The (10-10) surface of InMg2ZnP3 (#194) was studied in an ML model of the study of adsorption in HSE06+D4 (starting from r2SCAN's structures), where its E_ads of CO (HSE06+D4) equals -0.4 eV. Within ML-DFT-r2SCAN, La3CuO2S3 (#62) is found to have a static dielectric constant of 20. Within ML-DFT-r2SCAN, the (110) surface of InYN2 (#122) (from the bulk band edges) is found to have an ionization potential of 4.3 eV. Within ML-DFT-r2SCAN, Cd2MnB6 (#121) is found to have a K_0 of 148 GPa.